Rough figures, taken from calculations and perturbed at random

Calculations on the selenium-carbon pair (SeS–CS) in 2H-molybdenum(IV) sulfide (P6₃/mmc) with approximate HSE06 hybrid DFT yield a pair binding energy for EF = Ev + Eg/2 (positive if bound) of 0.13 eV. With approximate HSE06 hybrid DFT, we obtain for the nitrogen-aluminum pair (NSi–AlSi) in diamond cubic silicon a pair binding energy for Al_Si⁻¹ + N_Si⁺¹ → (Al_Si-N_Si)⁰ (positive if bound) of 1.29 eV. Calculations on N on C's site next to N on C's site in 4H-SiC (P63mc) with approximate HSE06 hybrid DFT yield a pair binding energy for neutral pair from neutral constituents (positive if bound) of 0.14 eV. Calculations on the chlorine-aluminum pair (ClTe–AlZn) in zinc blende ZnTe with approximate HSE06 hybrid DFT (remark: the host may rearrange around Al_Zn–Cl_Te(0); Al_Zn–Cl_Te can rearrange into a lower defect) yield a (+2/0) CTL above the VBM of 0.81 eV. With approximate HSE06 hybrid DFT, we obtain for S on Ge's site next to interstitial F in diamond-cubic Ge (Fd-3m) a pair binding energy for p-type limit, EF = Ev (positive if bound) of 0.7 eV. Calculations on the silicon-lanthanum pair (SiHf–LaZr) in HZO (Pc) (compositionally ordered alloy) with approximate HSE06 hybrid DFT yield a pair binding energy for La_Zr⁻¹ + Si_Hf⁰ → (La_Zr-Si_Hf)⁻¹ (positive if bound) of 0.65 eV. Calculations on the yttrium-germanium pair (YAl–GeAl) in alpha-aluminium oxide (R3̄c) with approximate HSE06 hybrid DFT (remark: Ge_Al–Y_Al(-3) may not be converged; some electrons of Ge_Al–Y_Al(-3) may be the host's own; some electrons of Ge_Al(-3) may be the host's own) yield a pair binding energy for Ge_Al⁻³ + Y_Al⁰ → (Ge_Al-Y_Al)⁻³ (positive if bound) of 0.72 eV. Calculations on migration of the Cu_Ta–Va_Ta pair in rock salt tantalum monocarbide (Fm3̄m) with approximate r2SCAN meta-GGA yield an Em (3D) of 4.16 eV.